AlGaPdPt [P2$_{1}$] / ML-r2SCAN meta-GGA / minimum unscreened ħω_p over polarizations: 3.78 eV
Ba2ZnSi2 [C2/m] / ML-r2SCAN meta-GGA / minimum unscreened ħω_p over polarizations: 1.18 eV
Bi$_{15}$Cu$_{4}$Ni$_{9}$Y$_{6}$Zr$_{5}$ [P$\bar{4}$m2] / ML-r2SCAN meta-GGA / minimum unscreened ħω_p over polarizations: 1.15 eV
Ru2InSn [Fm-3m] / ML-r2SCAN meta-GGA / minimum unscreened ħω_p over polarizations: 5.72 eV
Cr$_{6}$LaS$_{8}$ [R$\bar{3}$] / ML-r2SCAN meta-GGA / minimum unscreened ħω_p over polarizations: 0.48 eV
BaCu$_{4}$In$_{18}$Sc [I4$_{1}$/amd] / ML-r2SCAN meta-GGA / minimum unscreened ħω_p over polarizations: 3.80 eV
Ba2Sc15Al2SnAu [R-3m] / ML-r2SCAN meta-GGA / minimum unscreened ħω_p over polarizations: 1.23 eV
La6NiBi11As11Au [P4mm] / ML-r2SCAN meta-GGA / minimum unscreened ħω_p over polarizations: 0.94 eV
BaSr2Ca9 [P4/mmm] / ML-r2SCAN meta-GGA / minimum unscreened ħω_p over polarizations: 2.70 eV
AlCa [R$\bar{3}$m] / ML-r²SCAN+rVV10 / minimum unscreened ħω_p over polarizations: 2.64 eV
YV3Si8Rh12 [C2221] / ML-r2SCAN meta-GGA / minimum unscreened ħω_p over polarizations: 1.40 eV
NbCu3 [I4/mmm] / ML-r2SCAN meta-GGA / minimum unscreened ħω_p over polarizations: 3.29 eV
BiInY$_{6}$ [P4/mmm] / ML-r2SCAN meta-GGA / minimum unscreened ħω_p over polarizations: 2.82 eV
AgAl$_{4}$CoErZn$_{14}$ [P3m1] / ML-r2SCAN meta-GGA / minimum unscreened ħω_p over polarizations: 3.17 eV
Cd$_{2}$Cu$_{3}$In$_{4}$Mg [P$\bar{4}$m2] / ML-r2SCAN meta-GGA / minimum unscreened ħω_p over polarizations: 6.57 eV
CaIr$_{2}$TaZr [I$\bar{4}$m2] / ML-r2SCAN meta-GGA / minimum unscreened ħω_p over polarizations: 3.31 eV